Approximate values: calculated results with some random noise added.

For Li as an interstitial at the interface of Ge on Si(001) (1.69×10¹⁴ per cm²), the approximate DFT-r2SCAN E$_{rel}$ of an interstitial in bulk Si vs. the main interface site is 0.0 eV.
Note on Mg in place of Ge or Si at the interface of Si0.5Ge0.5 on Si(110) (1.19×10¹⁴ per cm²) (remark: another sort of site lies lower; the alloy is an ordered stand-in): site energy when replacing silicon in the second atomic layer of Si$_{0.5}$Ge$_{0.5}$, with the main interface site taken as zero with approximate DFT-r2SCAN is 0.0 eV.
Turning to Te in place of As at the interface of In0.5Al0.5As on In0.5Ga0.5As(001) (1.44×10¹⁴ per cm²), the approximate DFT-r2SCAN dopant energy on the As sublattice deep inside In$_{0.5}$Ga$_{0.5}$As, relative to the primary interface site amounts to -0.06 eV.
System: sulfur occupying germanium or silicon sites at the interface of silicon grown on (001)-oriented Si$_{0.75}$Ge$_{0.25}$ (1.66×10¹⁴ atoms/cm²) (remark: the alloy is an ordered stand-in); functional: approximate DFT-r2SCAN; E(Ge site, Si$_{0.75}$Ge$_{0.25}$ atomic layer 3) − E(main interface site): about 0.00 eV.
In the case of Si in place of Ga or In at the interface of In0.5Ga0.5P on GaAs(001) (1.56×10¹⁴ per cm²), the dopant energy on the In sublattice deep inside In$_{0.5}$Ga$_{0.5}$P, relative to the primary interface site from approximate DFT-HSE06 is -0.10 eV.
Approximate DFT-r2SCAN | Tl in place of Ge or Si at the interface of Si0.5Ge0.5 on Si(111) (1.95×10¹⁴ per cm²) (remark: the alloy is an ordered stand-in) | energy difference ΔE for Si-site substitution in bulk-like Si, measured from the main interface site | 0.16 eV
